Surrogate-model predictions for real and hypothetical materials.

Calculations on the Al(100)/monolayer Bi2Se3 contact with ML-r2SCAN+rVV10 yield an unrelaxed W_sep of 0.55 J m-2.
Calculations on the Ni(111)/monolayer WS2 contact with ML-r2SCAN+rVV10 yield an unrelaxed W_sep of 1.23 J m-2.
Calculations on the TaC(100)/monolayer ZrNCl contact with ML-r2SCAN+rVV10 yield an unrelaxed W_sep of 0.70 J m-2.
Calculations on the WSi2(110)/monolayer SnS2 contact with ML-r2SCAN+rVV10 yield an unrelaxed W_sep of 3.17 J m-2.
With ML-r2SCAN+rVV10, we obtain for the VSe2/monolayer SnS contact an unrelaxed W_sep of 0.37 J m-2.
With ML-r2SCAN+rVV10, we obtain for the Nb(100)/monolayer α-In2Se3 (tetrahedral In down) contact an unrelaxed W_sep of 5.86 J m-2.
Calculations on the NiSi2(110)/monolayer antimonene contact with ML-r2SCAN+rVV10 yield an unrelaxed W_sep of 0.64 J m-2.
With ML-r2SCAN+rVV10, we obtain for the NbS2/monolayer ZrS2 contact an unrelaxed W_sep of 0.26 J m-2.
With ML-r2SCAN+rVV10, we obtain for monolayer SnSe2 on Bi(0001) an unrelaxed W_sep of 0.37 J m-2.
With ML-r2SCAN+rVV10, we obtain for the Bi(0001)/monolayer h-BN contact an unrelaxed W_sep of 0.23 J m-2.
Calculations on monolayer HfS2 on Cd(0001) with ML-r2SCAN+rVV10 yield an unrelaxed W_sep of 0.52 J m-2.
Calculations on monolayer WS2 on Zr(10-10) with ML-r2SCAN+rVV10 yield an unrelaxed W_sep of 2.11 J m-2.
With ML-r2SCAN+rVV10, we obtain for the NbC(100)/monolayer GaSe contact an unrelaxed W_sep of 0.57 J m-2.
Calculations on the NiSi2(111)/monolayer BiOBr contact with ML-r2SCAN+rVV10 yield an unrelaxed W_sep of 0.27 J m-2.
With ML-r2SCAN+rVV10, we obtain for the Ir(111)/monolayer GaSe contact an unrelaxed W_sep of 0.88 J m-2.
With ML-r2SCAN+rVV10, we obtain for monolayer MoSSe (S side down) on Td-MoTe2 an unrelaxed W_sep of 0.28 J m-2.
Calculations on the Pd(111)/monolayer PbI2 contact with ML-r2SCAN+rVV10 yield an unrelaxed W_sep of 1.11 J m-2.
With ML-r2SCAN+rVV10, we obtain for the ZrC(100)/monolayer HfSe2 contact an unrelaxed W_sep of 0.69 J m-2.
Calculations on the NiSi2(110)/monolayer PbI2 contact with ML-r2SCAN+rVV10 yield an unrelaxed W_sep of 0.26 J m-2.
Calculations on monolayer BiOCl on Ru(10-10) with ML-r2SCAN+rVV10 yield an unrelaxed W_sep of 0.71 J m-2.
With ML-r2SCAN+rVV10, we obtain for monolayer SnSe on Mo(111) an unrelaxed W_sep of 3.84 J m-2.
With ML-r2SCAN+rVV10, we obtain for the RuO2(110)/monolayer phosphorene contact an unrelaxed W_sep of 2.14 J m-2.
With ML-r2SCAN+rVV10, we obtain for the Rh(111)/monolayer GeS contact an unrelaxed W_sep of 2.50 J m-2.
Calculations on the Al(111)/monolayer SnSe2 contact with ML-r2SCAN+rVV10 yield an unrelaxed W_sep of 4.88 J m-2.